We used a machine-learned model to estimate what the named method would give for every value below; these are not calculations or measurements. Some random noise has been added.

For the interface segregation energy of substitutional germanium sitting between the amorphous Hf₀.₆Mg₀.₄O₁.₆ film and the Si (001) surface (remark: an idealized interface; a learned potential made the glass), ML-estimated r2SCAN meta-GGA yields about 0.2 eV.
For a system consisting of the Rh (fcc)/Si (001) interface with one tantalum atom in an interstitial position (remark: an idealized interface), the ML-estimated r2SCAN meta-GGA segregation energy (dopant energy at the best interface site minus that inside the semiconductor) is -2.43 eV.
With the ML-estimated r2SCAN meta-GGA functional, the minimum segregation energy (interface minus semiconductor interior, at the most favourable site) for tantalum at an interstitial site at the Si (111) face beneath a layer of VIr₃ (remark: an idealized interface) works out to -2.13 eV.
In ML-estimated r2SCAN meta-GGA, the dopant segregation energy (positive if the dopant prefers the semiconductor interior to every interface site) associated with an interstitial manganese atom at the interface of Ca on Si (111) (remark: an idealized interface) is -1.4 eV.
With the ML-estimated r2SCAN meta-GGA functional, the segregation energy (energy change on moving the dopant from inside the semiconductor to its most stable interface site) for the WSi₂/Si (001) interface with an extra aluminum atom between lattice sites (remark: an idealized interface) works out to about -2.5 eV.
For the Mg_Ge substitutional defect at an interface site in the Na/Ge (111) stack (remark: an idealized interface), we find the ML-estimated r2SCAN meta-GGA segregation energy (negative when the best interface site is more stable than a site inside the semiconductor) to be about -0.58 eV.
For an extra hydrogen atom between lattice sites at the buried interface of Mo₃Ge-covered Ge (111) (remark: an idealized interface), ML-estimated r2SCAN meta-GGA gives the interface segregation energy (lowest-energy interface site minus semiconductor bulk site) as about -1.22 eV.
ML-estimated r2SCAN meta-GGA puts the solute segregation energy (energy with the dopant at its preferred interface site less that with it in the semiconductor) for the tin-on-Si substitution at an interface site in the CuTe/Si (110) stack (remark: an idealized interface) at -0.8 eV.
This section concerns the PdGa₅/Si (110) heterointerface hosting a single zinc atom replacing Si (remark: an idealized interface), whose dopant segregation energy (positive if the dopant prefers the semiconductor interior to every interface site) in ML-estimated r2SCAN meta-GGA is -1.8 eV.
The entry for substitutional bismuth in the interfacial region of Sn/Ge (001) (remark: an idealized interface) records the ML-estimated r2SCAN meta-GGA dopant segregation energy as -0.9 eV.
Density functional theory with ML-estimated r2SCAN meta-GGA puts the interface segregation energy (referenced to the dopant inside the semiconductor, negative if the best interface site attracts it) for the boron-on-Si substitution placed at the Lu-on-SiGe (001) interface (remark: an idealized interface) at -0.1 eV.
If you need the best-site segregation energy (interface minus semiconductor interior) for the Os/Si (001) interface with aluminum on the Si sublattice (remark: an idealized interface), ML-estimated r2SCAN meta-GGA gives -1.9 eV.
The bulk-to-interface segregation energy obtained with ML-estimated r2SCAN meta-GGA for one carbon atom in place of a host Si atom at the boundary between Si (001) and a film of CuAl (remark: an idealized interface) is -0.6 eV.
ML-estimated r2SCAN meta-GGA | the Mo₃Ge/Si (111) interface with one boron atom in an interstitial position (remark: an idealized interface) | solute segregation energy (energy with the dopant at its preferred interface site less that with it in the semiconductor) | -3.0 eV
For the interface segregation energy (lowest-energy interface site minus semiconductor bulk site) of interstitial silver at an interface site in the amorphous Nb₂O₅/Si (001) stack (remark: an idealized interface; a learned potential made the glass), ML-estimated r2SCAN meta-GGA yields -2.1 eV.
